Estimates, from a fitted model

For each compound: ML-estimated formation enthalpy [eV per atom]; ML-estimated compression modulus [GPa]; ML-estimated modulus of rigidity [GPa]
KH3O2: -1.33, 21, 12.4
CeC: -0.47, 90, 40.4
ZrCoC: -0.62, 200, 100
Mo3H16O17: -1.29, 19, 10.9
Mn5Al4Si3Ir6: -0.64, 200, 95
Eu6Dy2N3Cl9: -2.37, 45, 22.9
Ho4As3: -1.45, 90, 43.8
RhSeF9: -1.63, 17, 10.2
Ca4RuSe6: -1.57, 52, 21.1
LaNdP2: -1.70, 80, 45.9
Sr2Pd: -0.44, 29, 11.1
PCl5: -0.75, 7.5, 4.45
Ni(AsF6)2: -2.22, 20, 13.6
PrMg2SeNCl2: -1.91, 56, 32.7
Ni3MoPb2O8: -1.46, 90, 36.1
TeCl2: -0.51, 15, 8.3
Cd0.95Zn0.05O: -1.35, 150, 47.3
Co4.2Mo8.8: 0.01, 270, 100
RbH2IO2: -1.14, 16, 6.8
Au3Sn4: -0.15, 76, 20.5
TiP2: -0.88, 150, 99
Rh2Pb: -0.09, 160, 47.3
GeCl2: -0.91, 19, 9.1
Tl2Te4O9: -1.10, 32, 16.5
cubic GdPd2 [#227]: -0.85, 120, 43.0
Ce2Si17: -0.22, 100, 59
tetragonal Ti2Ni3 [#129]: -0.39, 160, 47.4
In5C3: 0.53, 90, 48.6
Mo3.6Pt0.4: -0.05, 280, 107
Cs2H8SO4: -1.14, 16, 7.9
Hg3MoOF7: -1.85, 45, 15.4